Task: estimate the ML-r2SCAN+rVV10 result for C$_{16}$H$_{21}$AlClN (space group P-1, no. 2).
Answer: hole effective mass along [001] 5.8 m_e

Task: estimate the ML-DFT (r2SCAN) result for BaAcCoH$_{3}$N (space group P-1, no. 2).
Answer: hole effective mass along [001] 1.74 m_e

Task: estimate the ML-DFT (r2SCAN) result for Gd$_{4}$Si$_{3}$S$_{12}$ (space group R3c, no. 161).
Answer: hole effective mass along [001] 2.71 m_e

Task: estimate the ML-r2SCAN+U result for ThAlV$_{3}$MoO$_{12}$ (space group P4$_{2}$nm, no. 102).
Answer: hole effective mass along [001] 10.3 m_e

Task: estimate the ML-r2SCAN+rVV10 result for Lu3InTe6 (space group R3m).
Answer: hole effective mass along [001] 1.29 m_e

Task: estimate the ML-r2SCAN+rVV10 result for Ga$_{3}$Br$_{7}$ (space group Pna2$_{1}$, no. 33).
Answer: hole effective mass along [001] 6.7 m_e

Task: estimate the ML-DFT (r2SCAN) result for LiPt$_{2}$Se$_{3}$ (space group P-3m1, no. 164).
Answer: hole effective mass along [001] 1.06 m_e

Q: What does ML-r2SCAN+rVV10 give for Ba3As2Se8 (space group P21/c)?
A: The hole effective mass along [001] is 1.34 m_e.

Task: estimate the ML-r2SCAN+rVV10 result for Ga2S3 (space group Imm2).
Answer: hole effective mass along [001] 3.6 m_e

Task: estimate the ML-DFT (r2SCAN) result for RbCaDySe$_{3}$ (space group P2$_{1}$/m, no. 11).
Answer: hole effective mass along [001] 2.49 m_e

Q: What does ML-DFT (r2SCAN) give for Nd$_{16}$C$_{2}$O$_{23}$ (space group P1, no. 1)?
A: The hole effective mass along [001] is 11.5 m_e.

Task: estimate the ML-r2SCAN+rVV10 result for ordered Rb$_{3.5}$Na$_{3.5}$Te$_{3.5}$S$_{4.5}$W$_{2}$ (space group P4/nmm, no. 129).
Answer: hole effective mass along [001] 8.7 m_e

Q: What does ML-DFT (r2SCAN) give for K$_{2}$ZnGeO$_{4}$ (space group Cm, no. 8)?
A: The hole effective mass along [001] is 5.4 m_e.

Q: What does ML-r2SCAN+rVV10 give for SrSeS$_{2}$ (space group P-42$_{1}$m, no. 113)?
A: The hole effective mass along [001] is 1.98 m_e.

Q: What does ML-DFT (r2SCAN) give for TlPaVO$_{5}$ (space group C2/c, no. 15)?
A: The hole effective mass along [001] is 3.2 m_e.

Task: estimate the ML-DFT (r2SCAN) result for Li2CaHfF8 (space group I-4).
Answer: hole effective mass along [001] 14.8 m_e

Q: What does ML-r2SCAN+rVV10 give for Bi3InTe6 (space group R3m)?
A: The hole effective mass along [001] is 0.64 m_e.

Q: What does ML-r2SCAN+rVV10 give for Na2TlAgBr6 (space group R3)?
A: The hole effective mass along [001] is 1.94 m_e.

Task: estimate the ML-r2SCAN+U result for Ra$_{2}$(HPO$_{3}$)F$_{2}$ (space group Pnma, no. 62).
Answer: hole effective mass along [001] 8.8 m_e

Task: estimate the ML-r2SCAN+rVV10 result for Sn$_{2}$CaS$_{3}$ (space group Immm, no. 71).
Answer: hole effective mass along [001] 0.31 m_e

Task: estimate the ML-r2SCAN+rVV10 result for CdAlSbS (space group R3m, no. 160).
Answer: hole effective mass along [001] 3.6 m_e

Q: What does ML-DFT (r2SCAN) give for Be2SnSe4 (space group Cmcm)?
A: The hole effective mass along [001] is 0.92 m_e.

Q: What does ML-r2SCAN+rVV10 give for Ag$_{4}$Te$_{2}$OCl$_{10}$ (space group P6/mmm, no. 191)?
A: The hole effective mass along [001] is 4.7 m_e.

Task: estimate the ML-r2SCAN+rVV10 result for Tl$_{4}$La$_{3}$ScS$_{8}$ (space group R-3m, no. 166).
Answer: hole effective mass along [001] 0.278 m_e

Task: estimate the ML-DFT (r2SCAN) result for GaGe$_{3}$N$_{5}$ (space group Pna2$_{1}$, no. 33).
Answer: hole effective mass along [001] 3.0 m_e

Q: What does ML-r2SCAN+U give for AlRhSeO6 (space group P-4)?
A: The hole effective mass along [001] is 5.5 m_e.

Q: What does ML-DFT (r2SCAN) give for Sc2PaWO8 (space group Cmmm)?
A: The hole effective mass along [001] is 8.7 m_e.

Task: estimate the ML-r2SCAN+rVV10 result for Na$_{3}$Sr$_{3}$GaP$_{4}$ (space group R-3m, no. 166).
Answer: hole effective mass along [001] 0.47 m_e

Q: What does ML-r2SCAN+rVV10 give for K$_{10}$Ge$_{4}$Te$_{5}$As$_{8}$ (space group Pnma, no. 62)?
A: The hole effective mass along [001] is 1.94 m_e.

Q: What does ML-DFT (r2SCAN) give for YCu$_{2}$ScTe$_{4}$ (space group I-4, no. 82)?
A: The hole effective mass along [001] is 1.12 m_e.

Q: What does ML-DFT (r2SCAN) give for Cs$_{3}$(B$_{12}$H$_{12}$)Br (space group R-3m, no. 166)?
A: The hole effective mass along [001] is 3.4 m_e.

Task: estimate the ML-r2SCAN+rVV10 result for Ag$_{2}$HgSCl$_{2}$ (space group Cmc2$_{1}$, no. 36).
Answer: hole effective mass along [001] 3.3 m_e